ML-r²SCAN+rVV10 with HSE06 band edges predicts that Br vacancy in C10H14Cu2Br2Sb4S2 (P21/c) (remark: further charges may be stable) has a trap level Et − Ev (−1/0) of 2.31 eV. ML-r²SCAN predicts that Ca2As2Te (No. 17) has a K0 of 42.2 GPa. ML-r²SCAN+rVV10, quasi-harmonic to first order gives NiSiTe (R-3m) an αV/3 at 300 K (r2SCAN) of 11.9 ppm/°C. ML-r²SCAN gives Fe3Y(010) (No. 63) an E_vac − EF of 2.99 eV. ML-r²SCAN with HSE06 band edges predicts that a tungsten antisite on the indium site (W(In)) in WIn2O6 (No. 19) (remark: further charges may be stable) has a trap level Et − Ev (−1/0) of 3.94 eV. ML-r²SCAN with HSE06's shift gives amorphous P7Te52S41 (remark: a learned potential made the glass; this method failed a lab check) a predicted optical band gap (Tauc) of 0.73 eV. an ML model of a dielectric-dependent hybrid + spin-orbit coupling gives β-Al0.25Ga1.75O3/β-Al1.25In0.25Ga0.5O3, (001) orientation, at the in-plane lattice constant of β-Al0.5In0.25Ga1.25O3 (remark: this method failed a lab check) a conduction-band offset (β-Al1.25In0.25Ga0.5O3 minus β-Al0.25Ga1.75O3) of 0.47 eV. ML-r²SCAN predicts that Mo3Mg2O8 (No. 12) has a high-frequency dielectric constant of 5.62. ML-r²SCAN predicts that AuSrSi3(100) (No. 107) has an E_vac − EF of 3.73 eV. an ML model of the study of adsorption in HSE06+D4 (starting from r²SCAN+rVV10's structures) gives Be5CO5(011) (No. 31) an O adsorption energy (HSE06+D4) of 0.42 eV. ML-r²SCAN+rVV10 with HSE06 band edges predicts that a cubic Ir3Ge7(110)/scheelite calcium tungstate (001) stack (remark: this method failed a lab check) has a φBn of 1.06 eV. ML-r²SCAN with HSE06 band edges predicts that a native oxygen interstitial (O(i)) in Ba2GeO4 (No. 33) (at the allowed chemical potentials that minimize its formation energy) (remark: further charges may be stable) has an E_form (EF at midgap) of 1.43 eV. ML-r²SCAN predicts that Zn9Ni4 (No. 121) has a modulus of elasticity in shear of 50 GPa. ML-DD-RSH-CAM gives a fluorine atom occupying a selenium lattice site (F(Se)) in Cd3SeS2 (No. 43) (remark: further charges may be stable) a trap level Et − Ev (0/+1) of 2.41 eV. ML-r²SCAN+rVV10 predicts that 1L lead iodide/rhodium ditelluride has an unrelaxed W_sep of 0.21 J m-2. ML-r²SCAN with HSE06 band edges predicts that an iron atom occupying a strontium lattice site (Fe(Sr)) in SnSrO3 (No. 140) (at the allowed chemical potentials that minimize its formation energy) (remark: further charges may be stable) has an E_form (EF at midgap) of 1.28 eV. ML-r²SCAN predicts that Pd6PtTi (No. 123) has a modulus of elasticity in shear of 68 GPa. ML-HSE06 predicts that Ti3B2 (No. 65) has a predicted band gap of 0.00 eV. ML-HSE06 + spin-orbit coupling predicts that GaAs0.25Sb0.75/In0.5Al0.5As, (001) orientation, at the in-plane lattice constant of GaSb (remark: this method failed a lab check) has a valence-band offset (GaAs0.25Sb0.75 minus In0.5Al0.5As) of 0.65 eV. ML-r²SCAN predicts that WYN3(01-15) (No. 161) (from the bulk band edges) has an IP of 5.88 eV. ML-r²SCAN+rVV10 gives 1L tin diselenide/gold(100) an unrelaxed W_sep of 0.96 J m-2. ML-r²SCAN with HSE06 band edges gives the PdBi2/H-terminated diamond(110) interface (remark: this method failed a lab check) a φBn of 4.91 eV. ML-r²SCAN with HSE06's shift predicts that amorphous Ti68Ag32 oxide (remark: a learned potential made the glass; this method failed a lab check) has a predicted optical band gap (Tauc) of 3.53 eV. ML-r²SCAN+rVV10 gives Pb3Bi4Sn4Cd2Se6 (No. 166) a K0 of 48.8 GPa. an ML model of a dielectric-dependent hybrid + spin-orbit coupling gives KTa0.75Sb0.25O3/Ca0.5Pb0.5ZrO3, (001) orientation, at the in-plane lattice constant of K0.5Ag0.5TaO3 (remark: this method failed a lab check) a valence-band offset (KTa0.75Sb0.25O3 minus Ca0.5Pb0.5ZrO3) of -1.48 eV. ML-HSE06 predicts that MnMgSi2O6 (No. 15) has a high-frequency dielectric constant of 2.81. ML-PBEsol gives Co2TaGa (Fm-3m) a modulus of elasticity in shear of 96 GPa. ML-HSE06 + spin-orbit coupling gives In0.5Al0.5As/GaP0.125Sb0.875, (110) orientation, at the in-plane lattice constant of InP (remark: this method failed a lab check) a valence-band offset (In0.5Al0.5As minus GaP0.125Sb0.875) of -1.02 eV. ML-HSE06 + spin-orbit coupling gives In0.1875Al0.5Ga0.3125As/Si on Si0.5Ge0.5(001) (remark: this method failed a lab check) a valence-band offset (In0.1875Al0.5Ga0.3125As minus Si) of 0.11 eV. ML-r²SCAN+rVV10 gives C22H20Mn2F6N4O6Se2 (No. 2) an electron band mass of 8.5 m_e. ML-HSE06 + spin-orbit coupling gives Al0.625Ga0.375Sb/AlAs0.375Sb0.625, (001) orientation, at the in-plane lattice constant of InSb (remark: this method failed a lab check) a valence-band offset (Al0.625Ga0.375Sb minus AlAs0.375Sb0.625) of 0.14 eV. ML-HSE06 gives KWO8P2 (No. 14) a predicted band gap of 2.80 eV.